Machine-learning estimates (not calculations):

[ML-HSE] SnNbF7 (space group P2): estimated band gap = 4.6 eV
[ML-DD-RSH-CAM with spin-orbit coupling] rhombohedral KSr₆O₆F (space group R3̄): estimated band gap = 6.8 eV